Estimates, from a fitted model

compound | ML-estimated band gap [eV]
K₆Ta₂.₉Mo₁.₁S₂₂ = 1.82
In2Se2.71Te0.29 (space group P61) = 1.66
Al0.95Fe0.05HO2 = 4.30
Lu0.3Yb0.7VO4 = 3.68
Gd₀.₉₈Eu₀.₀₁Tb₀.₀₁Al₀.₈Ga₀.₂O₃ = 6.63
Al₀.₄₅Cd₀.₅₅Sb₀.₃Te₀.₇ = 1.80
La₃AlCoGeS₉ = 1.77
KHf2BiS6 = 1.53
In5.94Bi0.06Se7 = 0.81
RbNdS₁.₉₅Se₀.₀₅ = 3.53
SrMgSiSe4 (space group Ama2) = 3.25
In₂Se₁.₅₇Te₂.₄₃Zn = 1.52
AsS₀.₉₅Se₀.₀₅ = 2.23
CsAg₂PSe₄ = 2.30
Ag₀.₈Na₀.₂ReO₄ (space group I4₁/a, #88) = 3.05
NaEuSe₂ = 1.42
Co(GeP)₃ (space group P2₁, #4) = 0.91
KMn₀.₉₄Ni₀.₀₆Si₂ = 0.63
Ba₀.₁Hg₀.₉S = 1.46
Tl2In2SiSe6 = 2.00
GeCs2Se3 = 2.35
NaMg₄P₃ = 1.98
La₃CuSi₀.₉₈Ge₀.₀₂Se₇ = 2.12
KFe₃S₅ = 0.84
Y₂SnS₄ = 1.86
FeI₁.₆₉F₀.₃₁ = 3.99
BaTl₄F₆ = 4.07
Sm₅K₆.₃₃N₀.₁S₆.₉O₄ = 3.17
In0.92Al0.08Sb = 0.36
Mn₂PdTeO₆ = 1.72
Na₀.₆₄K₀.₃₆AsSe₂ = 1.93
Sn0.57Ge0.43Se = 0.96